# Estimates from a network trained on simulations for known or invented materials (not calculations)

We ran ML-DFT (r2SCAN) on YAu on amorphous HfO2 (remark: a learned potential made the glass) and found that its W_sep (unrelaxed) is 3.00 J/m^2.

We ran ML-DFT (r2SCAN) on VCu2Zn (212) in Pmmm, orthorhombic and found that its work function φ is 4.42 eV.

We ran ML-DFT (r2SCAN) on Cu3B3Ru6Pt3W2 in Cmc2_1, orthorhombic and found that its rigidity modulus is 114 GPa.

We ran ML-r2SCAN+rVV10 with HSE06 band edges on Ca vacancy in CaHgCd2S4 in I-42m (in the growth that favours it most) (remark: further charges may be stable) and found that its E_form (EF at midgap) is 1.96 eV.

When ZrAg/c-BN(001) is calculated with ML-DFT (r2SCAN), the interfacial energy γ is 2.72 J/m^2.

When neutral V(O) in MgAl2SiO6 in Cmcm, orthorhombic (O-rich limit) is calculated with ML-DFT (r2SCAN), the formation enthalpy is 6.41 eV.

When CaZrSb2 in Fd-3m is calculated with ML-DFT (r2SCAN), the ΔEf is -1.01 eV/atom.

We ran ML-r2SCAN+rVV10 on NaBiGeS3 (100) in P2_1/m, monoclinic and found that its specific surface energy is 0.31 J/m^2.

We ran ML-HSE06 + spin-orbit coupling on Zn0.875Cd0.125Se/Zn0.8125Cd0.1875Se on Zn0.875Cd0.125Se(001) (remark: this method failed a lab check) and found that its conduction band offset Ec(Zn0.8125Cd0.1875Se) − Ec(Zn0.875Cd0.125Se) is -0.07 eV.

We ran ML-r2SCAN+rVV10 on the TaNi2Te3 homobilayer (remark: this method failed a lab check) and found that its ideal work of separation is 0.354 J/m^2.

We ran ML-r2SCAN+rVV10 on a-Zr0.15Ge0.8Si0.05 (remark: a learned potential made the glass) and found that its modulus of elasticity is 84 GPa.

We ran ML-DD-RSH-CAM on C on P's site in AgIn3P2Se2 in P-4m2 (remark: further charges may be stable) and found that its E(-/0) - E_VBM is 0.07 eV.

When BeSb2F12 in P1, triclinic is calculated with ML-DFT (r2SCAN), the ion-clamped dielectric constant (r²SCAN) is 2.06.

We ran ML-DFT (r2SCAN) on Ir3Al in I4/mcm, tetragonal and found that its orientation-averaged linear expansion coefficient α(300 K) is 7.4 10⁻⁶/K.

We ran ML-DFT (PBEsol) on Sc2AuZn in Fm-3m, cubic and found that its rigidity modulus is 42.4 GPa.

When Ta2Cr2C3 (101) in C2/m, monoclinic is calculated with ML-DFT (r2SCAN), the work function φ is 3.96 eV.

When the (-111) surface of ZrV2Ge2O11 in P1 (from the bulk band edges) is calculated with ML-hybrid DFT (HSE06), the ionization potential (IP) is 9.44 eV.

When Hf2B2C (10-10) in P6_3/mmc, hexagonal is calculated with ML-DFT (r2SCAN), the work function φ is 3.79 eV.

We ran ML-r2SCAN with HSE06 band edges on Zr3In/SiGe(110) (remark: this method failed a lab check) and found that its electron Schottky barrier is 0.52 eV.

We ran ML-DFT (r2SCAN) on a-Si0.59La0.25Y0.16O1.795 (remark: a learned potential made the glass) and found that its static dielectric constant ε0 is 10.9.

We ran ML-RPBE on TiPd2Ge (301) in I4/mmm, tetragonal and found that its RPBE ΔE_ads(*Cl) is -1.59 eV.

When Ba2MgZn3In4 in P-4m2, tetragonal is calculated with ML-DFT (r2SCAN), the estimated energy band gap is 0.00 eV.

When N(O) in InAlSnO5 in P-1, triclinic (growth conditions giving the lowest defect formation energy) is calculated with ML-r2SCAN with HSE06 band edges (remark: further charges may be stable), the E_form (EF at midgap) is 3.19 eV.

We ran an ML model of a dielectric-dependent hybrid + spin-orbit coupling on the interface of BaxSr1−xTiO3 (x = 0.5) with SrSnO3 on SrTiO3(001) (remark: this method failed a lab check) and found that its conduction band offset Ec(SrSnO3) − Ec(Ba0.5Sr0.5TiO3) is 0.36 eV.